Estimates, from a fitted model

# ML-estimated band gap [eV]; ML-estimated coefficient of linear thermal expansion [10⁻⁶/K]
Ba3Gd2(PO4)4 [Pbcn] 6.71 11.3
HoNb4N7.92P0.08 1.38 7.3
Ti2Cu0.06Ag0.94P3O12 2.78 3.4
Si0.75AsP0.25Pt 0.79 8.0
MgLi2SiS4 4.24 10.6
Rb3Zr2S18As5 2.18 20.4
BaLaCsO2S 3.84 15.1
Ta0.2Nb0.8O2 0.39 4.7
Rb0.99Li0.01H2I3O9 4.07 31.0
Al0.78In0.22N 4.13 4.4
Cu7SnSe5I 1.14 13.8
CsCuGeO3 3.00 17.4
CaLi2Ta4O12 4.24 9.2
HgGeSbP 0.33 7.5
Ga0.97Al0.03V4S8 0.27 11.9
VOsSb 0.75 7.0
Cu3NbS3.5Se0.5 2.46 11.3
Ce(InSe2)3 1.06 13.4
BaCrAs2O7 2.73 11.2
GdSr2LuTe5 [Cmc21] 1.41 13.6
Sb0.2Pd3S8P1.8 2.11 15.0
GePt3S8 1.18 10.4
SrSbClO2 3.60 17.2
Cd2In2SiO7 3.45 7.7